The following values are all machine-learning estimates of the named functional's results, rather than calculations or measurements. Some random noise has been added.

For tungsten at an interstitial site added to the vacancy-dopant cluster Sb4V in elemental silicon-I, the ML-HSE neutral-interstitial binding energy is about 1.4 eV.
With exchange and correlation described by ML-HSE, the attachment energy (one extra neutral interstitial joining a neutral cluster, positive if bound) for the Zn_i defect held at the vacancy-dopant cluster Te3V in diamond cubic Si is 2.0 eV.
The ML-HSE number for the interstitial detachment energy (cost of moving the added interstitial far from the cluster, all species neutral) of α-germanium containing ruthenium at an interstitial site attached to a vacancy decorated with three Ga on adjacent substitutional sites is 3.28 eV.
With the ML-r²SCAN functional, the best-site segregation energy for a single antimony atom replacing Si at the boundary between Si (001) and a film of LaGe (remark: an idealized interface) works out to about -1.2 eV.
The entry for Cd (0001) in contact with NiGe (111) (MnP type) across an interface containing manganese at an areal density of 6.1 nm^-2 (remark: not checked against measurements) records the ML-r²SCAN work of adhesion (energy per area to part the interface into relaxed surfaces, leaving the impurity where the energy is lower) as 1.4 J/m^2.
The ML-r2SCAN+rVV10 number for the relaxed interfacial work of separation of the Au (001)-on-C-ended WC (0001) (tungsten carbide type) interface carrying 0.55 ML of silicon (remark: this method has passed no lab check, and failed one on pairs that react) is 1.72 J/m^2.
As for the Ag–Na complex (Ag_Si–Na_i) in Si, the binding energy of the complex for neutral defects (> 0 is attractive) with ML-HSE comes out at 1.7 eV.
Next is an overlayer of Au (001) on MoO2 (010) (tugarinovite type) with 1.1e15 carbon atoms per square centimetre at the buried interface (remark: this method has passed no lab check, and failed one on pairs that react), where ML-r2SCAN+rVV10 puts the relaxed separation work at about 0.4 J/m^2.
